| compound | space group | case | functional | remark | result |
|---|---|---|---|---|---|
| AlLaOxNy glass (Al:La = 55:45, O:N = 88:12) | - | - | ML-r²SCAN+rVV10 | a learned potential made the glass | Young's modulus (Y) 100 GPa |
| MgIr4Ga3 | P4/mmm | - | ML-r²SCAN | - | heat of formation -0.54 eV atom⁻¹ |
| InSe (indium monoselenide) | R3m, No. 160 | selenium-site bromine (BrSe) | ML-HSE | further charges may be stable | trap level Et − Ev (0/1−) 1.23 eV |
| Ca3BiTe4 | Pn-3m, No. 224 | (110) slab | ML-r²SCAN+rVV10 | - | surface energy γ 0.46 J m⁻² |
| PrSeF | P4/nmm, No. 129 | - | ML-r²SCAN | - | εs 16.2 |
| CuCr3S5 | P1 | - | ML-r²SCAN | - | hole effective mass 2.00 m_e |
| K2TiIr3O12 | R-3m, No. 166 | - | ML-r²SCAN | - | shear modulus 68 GPa |
| tungsten monoboride (110) covered by molybdenum (110) | - | - | ML-r²SCAN+rVV10 | this method failed a lab check | ideal work of separation 4.79 J m⁻² |
| Si0.45W0.37In0.18O2.28 glass | - | - | ML-r²SCAN | a learned potential made the glass | ε(0) 7.01 |
| amorphous SiO2/HfO2 with an oxide layer of 75% Yb and 25% Pa | - | - | ML-r²SCAN | a learned potential made the glass; this method failed a lab check; the HfO2 is largely crystalline | threshold voltage shift -0.156 V |
| PdSn3 on CdTe(110) | - | - | ML-r²SCAN with HSE06 band edges | this method failed a lab check | n-SBH 0.32 eV |
| La0.61Nb0.24Ba0.15O1.665 glass | - | - | ML-r²SCAN with HSE06's shift | a learned potential made the glass; this method failed a lab check | predicted Eg (Tauc) 4.71 eV |